Estimated by a model fitted to DFT

According to estimated r2SCAN+rVV10, TiSi2(010) (Cmcm) deposited on hexagonal Pm(0001) has an ideal work of separation of 3.1 J/m^2.
At the estimated r2SCAN+rVV10 level, tetragonal YVO4(100) deposited on orthorhombic CaPtO3(010) shows an ideal work of separation of 1.1 J/m^2.
According to estimated r2SCAN+rVV10, cubic Cu3Au(111) deposited on TiO2(101) (P42/mnm) (remark: this method failed a lab check: work of separation) has an ideal work of separation of 1.2 J/m^2.
According to estimated r2SCAN+rVV10, Pm-3m TmAu(100) on Pnnm Ti2Se(100) has an ideal work of separation of 3 J/m^2.
According to estimated r2SCAN+rVV10, hexagonal TaB2(10-11) deposited on cubic TbAs(100) has an ideal work of separation of 1.6 J/m^2.
At the estimated r2SCAN+rVV10 level, cubic AcH2(111) deposited on trigonal PdTe2(0001) shows an ideal work of separation of 2 J/m^2.
At the estimated r2SCAN+rVV10 level, tetragonal AlGaAs2(100) [zincblende (110)] deposited on cubic MgAl2O4(110) shows an ideal work of separation of 1.6 J/m^2.
According to estimated r2SCAN+rVV10, cubic NbRh3(100) deposited on SiC(100) (F-43m) (remark: this method failed a lab check: work of separation) has an ideal work of separation of 5.8 J/m^2.